Surrogate-model predictions

We ran ML-estimated HSE06 on K substituting for Ga paired with Y in place of one Ga atom in wurtzite GaN and found that its binding energy for K_Ga(+1) + Y_Ga(0) → K_Ga–Y_Ga(+1) is 0.17 eV. We ran ML-estimated HSE06 on a vacant Hf site next to the Mn_i defect in monoclinic HfO2 and found that its binding energy (positive if they attract) (v_Hf(-4) + Mn_i(+2) → v_Hf–Mn_i(-2)) is 4.67 eV.